Machine-learning estimates, not calculations

Y3Al5O12 (Ia-3d), vanadium migration by the interstitial mechanism, garnet, charge 0 by ML-predicted r²SCAN => migration barrier 0.77 eV
ZnS (F-43m), diffusing Mo interstitials with charge +2, zinc-blende by surrogate r2SCAN => migration barrier 1.02 eV
HfO2 (P21/c), As migration by the vacancy mechanism, monoclinic, on O's site, paired with a vacancy of O, charge +1 by ML-predicted r2SCAN => migration energy 2.88 eV
ZnO, vacancy-assisted As on O sites (with V_O) carrying total charge +1, wurtzite by estimated HSE06 => migration barrier 1.96 eV